Approximate values from a learned model

[ML-r2SCAN with hybrid band edges] amorphous Zr₀.₈Hf₀.₂O₁.₄₅N₀.₃₆ in contact with 4H-SiC (remark: a learned potential made the glass; this method failed a lab check): conduction band offset (CBO, Zr₀.₈Hf₀.₂O₁.₄₅N₀.₃₆ relative to 4H-SiC) = -0.09 eV
[ML-r2SCAN with hybrid band edges] amorphous Zn₀.₆Ti₀.₄O₁.₄ in contact with GaN (remark: a learned potential made the glass; this method failed a lab check): conduction band offset (CBO, Zn₀.₆Ti₀.₄O₁.₄ relative to GaN) = 0.93 eV